Neural-network predictions for real and hypothetical materials (not simulated directly)

crystal, symmetry, functional, separation of the two highest valence bands in the VBM spin channel [eV]
BaLa2MnSe5, P-1, ML-DFT-r2SCAN, 0.01
Na₂CoF₅, "C2/c, monoclinic", ML-r2SCAN+U, 0.01
Mn₂Sb₃O₆F, "P2/c, monoclinic", ML-r2SCAN+U+rVV10, 0.01
C₁₄H₁₂CoN₈S₂, "C2/c, monoclinic", ML-r2SCAN+rVV10, 0.02
MgRu₂O₆, "P4₂/mnm, tetragonal", ML-DFT-r2SCAN, 0.01
RbCuNpS₃, "P4mm, tetragonal", ML-DFT-r2SCAN, 0.01
Li₂ScNpTe₄, "P2/m, monoclinic", ML-r2SCAN+rVV10, 0.09
Ca3VTeO6, C2/c, ML-r2SCAN+U, 0.00
Ca2BiCoO5, Cmc21, ML-r2SCAN+U, 0.01
NaCuTaO₄, "Cmce, orthorhombic", ML-DFT-r2SCAN, 0.01
Rb₂MnGeCl₆, "Fm3̄m, cubic", ML-r2SCAN+U+rVV10, 0.47
NiMn4O8, C2/m, ML-r2SCAN+U, 0.43